Estimated by a model fitted to DFT

film of orthorhombic V3B4(112) on bcc W(110) by surrogate r²SCAN+rVV10 => work of separation 5.76 J/m²
film of D022 NbGa3(001) on hexagonal ScB2(10-11) by surrogate r²SCAN+rVV10 => work of separation 2.68 J/m²
film of rock-salt InTe(110) on orthorhombic YF3(010) by surrogate r²SCAN+rVV10 (remark: this method failed a lab check: work of separation) => work of separation 0.4 J/m²
Pm-3m CoAl(100) on Ibam SiS2(010) by surrogate r²SCAN+rVV10 (remark: this method failed a lab check: work of separation) => work of separation 3.07 J/m²